Surrogate-model predictions for materials that may not exist (not calculations).

| Formula | Space group | Case | Method | Defect formation energy [eV] |
|---|---|---|---|---|
| Ca2NbN3 | C2/m, monoclinic | neutral vacant N site, N-rich | ML-r²SCAN | 2.6 |
| indium tantalate (InTaO4) | P2/c, monoclinic | neutral vacant O site, O-rich | ML-r²SCAN | 5.0 |
| Ag2Ni2AsO6 | C2/m, monoclinic | neutral vacant O site, O-rich | ML-r²SCAN | 2.1 |
| PHS2 | Pna21, orthorhombic | neutral vacant P site, P-rich | ML-r²SCAN | 1.6 |
| Al2SiS | I-42d | neutral S vacancy, S-rich | ML-r²SCAN | 4.2 |
| Sr3Mg2Be3Te8 | Pmn21, orthorhombic | neutral vacant Be site, Be-rich | ML-r2SCAN+rVV10 | 1.8 |
| manganese(III) oxide (Mn2O3) | Pbcn, orthorhombic | neutral vacant O site, O-rich | ML-r²SCAN | 3.3 |
| Sr2CoRuO6 | P4/mmm, tetragonal | neutral vacant O site, O-rich | ML-r²SCAN | 1.6 |
| Ti3AgN | Cmcm, orthorhombic | neutral vacant N site, N-rich | ML-r²SCAN | 4.9 |
| Sc2AgGe2 | P4/mbm | neutral Sc vacancy, Sc-rich | ML-r²SCAN | 3.1 |
| CaMn3Te4 | Pm-3n, cubic | neutral vacant Te site, Te-rich | ML-r²SCAN | 3.1 |
| bismuth (Bi) | Pm-3m, cubic | neutral monovacancy, Bi-rich | ML-r2SCAN+rVV10 | 0.6 |
| Tl7Cu36Te22 | Fm-3m, cubic | neutral vacant Te site, Te-rich | ML-r2SCAN+rVV10 | 1.9 |
| SSc2N2 | R3m, rhombohedral | neutral vacant S site, S-rich | ML-r²SCAN | 3.4 |
| Zr2In4C5 | R-3m | neutral Zr vacancy, Zr-rich | ML-r²SCAN | 6.2 |
| aluminum sulfide (Al2S3) | C2/m, monoclinic | neutral vacant S site, S-rich | ML-r²SCAN | 3.2 |
| FeNiTi6 | Pn-3 | neutral Ni vacancy, Ni-rich | ML-r²SCAN | 2.9 |
| MgRuAl4 | Cmcm, orthorhombic | neutral vacant Mg site, Mg-rich | ML-r²SCAN | 1.4 |
| Ga3SiGe3Pt | P4/mmm, tetragonal | neutral vacant Si site, Si-rich | ML-r²SCAN | 0.7 |
| silver gallium sulfide (AgGaS2) | I-42d, tetragonal | neutral vacant S site, S-rich | ML-r²SCAN | 2.5 |
| NbAlO5 | Cmcm, orthorhombic | neutral vacant O site, O-rich | ML-r2SCAN+rVV10 | 0.6 |
| Rb2NaMgF6 | Fm-3m, cubic | neutral vacant F site, F-rich | ML-r²SCAN | 1.1 |
| Sr6H18C12O5 | Pa-3, cubic | neutral vacant O site, O-rich | ML-r2SCAN+U | 4.6 |
| Ca3P3N7 | P2/c, monoclinic | neutral vacant N site, N-rich | ML-r²SCAN | 3.4 |
| Ba2Sn3O8 | P21 | neutral O vacancy, O-rich | ML-r²SCAN | 3.6 |
| Mg2TeSe | Cm, monoclinic | neutral vacant Te site, Te-rich | ML-r2SCAN+rVV10 | 3.9 |
| Na2NiTeO6 | P-31c | neutral O vacancy, O-rich | ML-r²SCAN | 2.1 |
| LaGeSe3 | P21/c | neutral Se vacancy, Se-rich | ML-r²SCAN | 1.4 |
| Ca3Ag2Ge2 | Immm | neutral Ge vacancy, Ge-rich | ML-r²SCAN | 1.9 |
| lithium aluminate (LiAlO2) | Pna21, orthorhombic | neutral vacant Al site, Al-rich | ML-r²SCAN | 13.3 |
| Cd2ZnSe3 | Cc | neutral Se vacancy, Se-rich | ML-r2SCAN+rVV10 | 2.9 |
| KBaMgYTe4 | P2/m, monoclinic | neutral vacant Te site, Te-rich | ML-r2SCAN+rVV10 | 4.0 |